Estimates for ideal, clean interfaces

ML-estimated r2SCAN+rVV10 gives P41212 SiO2(101) on P-3m1 SrMg2Sb2(10-11) a work of separation W_sep of 1.75 J m-2.
ML-estimated r2SCAN+rVV10 predicts that Im-3m Nb (110) on top of I-42m Cu2ZnGeS4 (110) (remark: this method failed a lab check: work of separation) has a work of separation W_sep of 2.03 J m-2.
ML-estimated r2SCAN+rVV10 predicts that Pm-3m KNiF3(100) on P21/m HfSe3(101) has a work of separation W_sep of 0.45 J m-2.
ML-estimated r2SCAN+rVV10 predicts that Pm-3m ErMg (110) on top of Pna21 LiB3O5 (100) (remark: this method failed a lab check: work of separation) has a work of separation W_sep of 1.49 J m-2.
ML-estimated r2SCAN+rVV10 predicts that Im-3m Cs(100) on Fm-3m La(100) has a work of separation W_sep of 0.36 J m-2.
ML-estimated r2SCAN+rVV10 gives P63mc MoN (10-11) on top of Fm-3m VH2 (111) a work of separation W_sep of 3.23 J m-2.
ML-estimated r2SCAN+rVV10 gives the interface between CuPd (110) and Ta2B (101) (remark: this method has passed no lab check, and failed one on pairs that react) a work of separation W_sep of 4.56 J m-2.
ML-estimated r2SCAN+rVV10 predicts that R-3m CaCN2 (11-20) on top of Pbcn CaNb2O6 (100) has a work of separation W_sep of 1.24 J m-2.
ML-estimated r2SCAN+rVV10 predicts that Pmmn Cu3Al (001) on top of Pnnm FeAs2 (010) (remark: this method failed a lab check: work of separation) has a work of separation W_sep of 1.87 J m-2.
ML-estimated r2SCAN+rVV10 predicts that Pm-3m Ba3SnO (100) on top of Fd-3m HfMo2 (100) has a work of separation W_sep of 2.58 J m-2.
ML-estimated r2SCAN+rVV10 predicts that P63/mmc NiSb (10-11) on top of Fm-3m NiSi2 (111) has a work of separation W_sep of 2.34 J m-2.
ML-estimated r2SCAN+rVV10 predicts that I4/mmm TaNi2 (110) on top of R-3m RbTmS2 (10-11) (remark: this method failed a lab check: work of separation) has a work of separation W_sep of 1.25 J m-2.